Estimates, from a fitted model

Columns: ML-estimated C44 [GPa]; ML-estimated highest optical phonon frequency [cm⁻¹]; ML-estimated average atomic volume [Å³]; ML-estimated Debye temperature [K]; ML-estimated formation enthalpy [eV/atom]
Be2BaH6 18.1 1825 11.05 426 -0.33
TaLuDyAsO8 59 895 12.62 405 -3.1
Cr23Ni54Ge23 86 267 12.02 322 -0.25
Al0.81Y0.19N 89 830 11.41 702 -1.6
Nd0.8V0.2N0.87O0.1 74 641 15.33 358 -1.7
Fm-3m Ag0.95Na0.05Cl 6.5 154 21.8 156 -0.70
Ga0.25In0.75O 33.6 607 15.93 318 -1.7
Ta1.28Mn1.72 109 330 13.92 354 -0.16
Ag0.93Au0.07 46.8 171 17.03 222 -0.01
ErCu1.31Ga10.69 39.8 265 17.52 297 -0.23
La3RbF10 28.7 448 15.49 322 -4.3
Pr0.9Nd0.1 16.8 125 34.6 149 -0.08
Pd3Al 87 273 14.33 325 -0.67
Nb0.25V0.75 34.7 304 14.93 329 -0.07
BrHoO 16.2 517 19.86 234 -3.3
ZnTa 99 250 15.83 342 -0.10
Fe0.82Co0.18 114 305 11.77 449 -0.03
AgInBa12As6S5 20.2 257 32.9 204 -1.6
Ni0.92Fe0.08 129 296 10.98 458 -0.05
Tm2SeS2 29.8 286 24.9 251 -2.3
Im-3m Tb0.06V0.94 34.0 326 14.74 351 -0.01
KAgSO4 10.9 1118 14.64 268 -1.6
SnH2F6 13.0 1874 12.07 261 -2.3
In3As2O3F13 21.3 937 13.89 260 -2.3